Neural-network predictions for real and hypothetical materials:

Mo2S3/AlAs(110) by ML-DFT (r2SCAN) → interface energy 0.6 J/m²
anti-La2O3-type Mg3N2(0001) surface by ML-DFT (r2SCAN) → ionization potential 3.3 eV
CaF2(111) grown on CaZnF4(001) by ML-r2SCAN+rVV10 with HSE06 band edges → valence offset (film less substrate) 0.1 eV
SrMg2Sb2(0001)/ZnSiAs2(110) interface by ML-r2SCAN+rVV10 (remark: this method failed a lab check) → work of separation 0.7 J/m²
CrMo2V (F-43m, cubic) by ML-DFT (r2SCAN) → plasma frequency 6.0 eV
Ti3Mn on amorphous Al2O3 by ML-DFT (r2SCAN) (remark: a learned potential made the glass) → unrelaxed work of separation 3.7 J/m²
C12H8FeN4S2 (C2/c, monoclinic) by ML-r2SCAN+rVV10 → mean electron effective mass 4 electron masses
monolayer PtS2 on Rh(100) by ML-r2SCAN+rVV10 with HSE06 band edges (remark: this method failed a lab check) → electron barrier 1.3 eV
Pd5In5Zn4Sc3 (P-6m2, hexagonal) by ML-DFT (r2SCAN) → formation energy -0.5 eV per atom
CdCaNH2F3(010) surface (Pmn2_1, orthorhombic) by ML-DFT (r2SCAN) → surface energy 0.4 J/m²
Ir5Fe2Ru3Re2 (Pm, monoclinic) by ML-DFT (r2SCAN) → shear modulus 183 GPa
Sr in Ni at 550 K by ML-DFT (r2SCAN) → free energy of segregation to grain boundaries -2.2 eV
δ-NbN(100)/BaO2(001) stack by ML-r2SCAN+rVV10 with HSE06 band edges (remark: this method failed a lab check) → electron barrier 2.0 eV
a-SiO2/a-HfO2 (oxide layer: 50% Al + 50% Ho) by ML-DFT (r2SCAN) (remark: a learned potential made the glass; this method failed a lab check; the HfO2 is largely crystalline) → threshold shift -0.15 V
CaI2(0001)/WC(10-10) interface by ML-r2SCAN+rVV10 (remark: this method failed a lab check) → work of separation 0.3 J/m²
Na(110)/C40-structured TaSi2(10−11) by ML-r2SCAN+rVV10 (remark: this method failed a lab check) → work of separation 1.3 J/m²
TiNi2Ga on GaN(10-10) by ML-r2SCAN with HSE06 band edges (remark: this method failed a lab check) → electron barrier 0.7 eV
KxAg1−xNbO3 (x = 0.5)/YScO3 heterojunction, coherently strained to (001)-oriented BaSn0.75Ti0.25O3 by an ML model of a dielectric-dependent hybrid+SOC (remark: this method failed a lab check) → hole barrier from the first layer into the second 0.4 eV
amorphous As32Ag6Se62 by ML-r2SCAN+rVV10 (remark: a learned potential made the glass) → density 4.7 g/cm³
SrClF (P4/nmm, tetragonal), terbium substituting for strontium (Tb_Sr), at the allowed chemical potentials that minimize its formation energy by ML-r2SCAN with HSE06 band edges (remark: further charges may be stable) → formation energy with Fermi level in mid gap -1.7 eV
SmYO4 (Cm, monoclinic), temperature: 300 by ML-DFT (r2SCAN) → mean lattice thermal conductivity with one isotope of each element at 300 K by the Boltzmann equation in r2SCAN 13 W/(m K)
Sn(100)/scheelite-structured LiYF4(112) by ML-r2SCAN+rVV10 with HSE06 band edges → electron barrier 4.0 eV
Co7FeGaCr3N4 (P2/m, monoclinic), interchange of one Fe atom and one Cr atom, charge: 0 by ML-DFT (r2SCAN) → energy to exchange two nearby atoms 0.0 eV
Cu2Si2O5 (Pbcn, orthorhombic) by ML-DFT (r2SCAN) → mean lattice thermal conductivity with one isotope of each element at 300 K by the Boltzmann equation in r2SCAN 2.7 W/(m K)